| formula | symmetry | case | theory | lattice component of thermal conductivity (κ_l) [W/m·K] |
|---|---|---|---|---|
| Li2Y3AgSn3Te12 | I-4 | at 300 K | ML-r²SCAN+rVV10 | 0.5 |
| Cu2 Ho1 O6 P1 | P2_1/c | at a temperature of 300 K | ML-r2SCAN | 2.5 |